Compound & Symmetry & Case & Method & Remark & Result \\
\hline
trigonal BaSi₄O₉ & #150 & - & ML-DFT (r2SCAN) & - & formation energy from the elements -3.1 eV/atom \\
Li4US4 & P21 & - & ML-DFT (r2SCAN) & - & ε(0) 12 \\
monoclinic In₄YCl₇ & #12 & - & ML-r2SCAN+rVV10 & - & formation energy from the elements -1.5 eV/atom \\
post-titanite CaGe₂O₅ & - & substitutional Zn impurity at the Ge site, in the growth environment that most promotes this defect & ML-r2SCAN with HSE06 band edges & further charges may be stable & defect formation energy E^f for a mid-gap Fermi level 2.2 eV \\
a-Ta₂O₅-Bi₂O₃-Al₂O₃ (molar ratio 65:28:7) & - & - & ML-r2SCAN+rVV10 & a learned potential made the glass & modulus of elasticity 77 GPa \\
trigonal BaSiSb₂ & #164 & - & ML-DFT (r2SCAN) & - & formation energy from the elements -0.5 eV/atom \\
V₃B₂/aluminum antimonide (001) & - & - & ML-DFT (r2SCAN) & - & interfacial energy 1.6 J/m2 \\
Pd5SbTe & P4/mmm & - & ML-DFT (r2SCAN) & - & modulus of rigidity 24 GPa \\